These calculated values have been blurred a little, so none is exact.

Density functional theory with approximate r2SCAN (VASP, unrelaxed) puts the segregation energy from the bulk for substitutional Ga on Si site 1 (3 Ti and 3 Si neighbors) in layer 1 of the a-Ti$_{0.50}$Si$_{0.50}$/Si interface (sample 11) at -0.88 eV.
The segregation energy from the bulk for Sn for Si in the film (site 11, with 8 Ti and 1 Si as neighbours) at a contact of amorphous Ti0.50Si0.50 on Si, sample 19, according to approximate r2SCAN (VASP, relaxed, spin orbit: False), is 0.3 eV.
The segregation energy from the bulk obtained with approximate HSE06 + SOC for the arsenic dopant replacing silicon at site 4 of atomic plane 5 (coordinated by 4 Si) at the interface between silicon and amorphous Ti$_{0.50}$Si$_{0.50}$, sample 14 is about -0.1 eV.
When the boron dopant replacing silicon at site 4 of atomic plane 4 (coordinated by 4 Si) at the interface between silicon and amorphous Ti$_{0.50}$Si$_{0.50}$, sample 14 is treated with approximate r2SCAN (VASP, relaxed), the segregation energy from the bulk is about -0.6 eV.
Note on substitutional P on Si site 1 (1 Ti and 4 Si neighbors) in layer 2 of the a-Ti$_{0.50}$Si$_{0.50}$/Si interface (sample 7): segregation energy from the bulk with approximate HSE06 + SOC is -0.49 eV.
The entry for As for Si in plane 5 (site 1, with 3 Ge and 1 Si as neighbours) at a contact of amorphous Ti0.50(Si,Ge)0.50 on Si0.5Ge0.5, sample 13 records the approximate r2SCAN (VASP, relaxed) segregation energy from the bulk as about -0.73 eV.
According to approximate r2SCAN (VASP, relaxed, k points: 4, spin orbit: False), the segregation energy from the bulk for S_i in the a-Hf$_{0.50}$Si$_{0.50}$ layer of a contact to Si (site 3, coordination 1 Hf + 5 Si, sample 4) equals -2.94 eV.
Within approximate r2SCAN (Ansatz, on VASP's structure, force limit: 0.01, spin orbit: False), the segregation energy from the bulk for substitutional Sn on Si site 1 (1 Ge and 3 Si neighbors) in layer 3 of the a-Ti$_{0.50}$(Si,Ge)0.50/Si$_{0.5}$Ge$_{0.5}$ interface (sample 13) comes to about -0.1 eV.
Here the segregation energy from the bulk for As_Si in the film at the a-Ti$_{0.50}$Si$_{0.50}$/Si interface (sample 6, site 11, neighbors: 5 Ti, 2 Si) is given by approximate r2SCAN (VASP, relaxed) as -0.3 eV.
Approximate r2SCAN (VASP, relaxed, spin orbit: False) puts the segregation energy from the bulk for substitutional In on Si site 4 (1 Ti and 4 Si neighbors) in layer 4 of the a-Ti$_{0.50}$Si$_{0.50}$/Si interface (sample 11) at about -0.96 eV.
The approximate r2SCAN (VASP, unrelaxed, k points: 4) data give the segregation energy from the bulk for the arsenic dopant replacing silicon at site 1 of atomic plane 4 (coordinated by 4 Si) at the interface between silicon and amorphous Co$_{0.50}$Si$_{0.50}$, sample 1 as about -0.9 eV.
According to approximate r2SCAN (VASP, relaxed), the segregation energy from the bulk for As for Si in plane 4 (site 1, with 4 Si as neighbours) at a contact of amorphous Ti0.50Si0.50 on Si, sample 3 equals about 0.04 eV.
The approximate HSE06 + SOC prediction for the segregation energy from the bulk of Ga_Si in the film at the a-Ni$_{0.50}$Si$_{0.50}$/Si interface (sample 3, site 10, neighbors: 7 Ni, 2 Si) is -0.91 eV.
Note on B for Si in plane 3 (site 1, with 4 Si as neighbours) at a contact of amorphous Hf0.50Si0.50 on Si, sample 2: segregation energy from the bulk with approximate r2SCAN (VASP, relaxed, spin orbit: False) is about -0.89 eV.
The approximate HSE06 + SOC data give the segregation energy from the bulk for Sn for Ge in plane 3 (site 4, with 4 Si as neighbours) at a contact of amorphous Ni0.50(Si,Ge)0.50 on Si0.5Ge0.5, sample 2 as about 0.05 eV.
